# Machine-learning estimates

Mn$_{5}$SrCl$_{12}$ in No. 12 / ML-r2SCAN+U+rVV10 / energy separation to the next conduction band of the same spin 0.07 eV
Li2CaNiS3 in P21/m / ML-r2SCAN + SOC / linear spin-splitting coefficient of the conduction band 0.0000 eV Å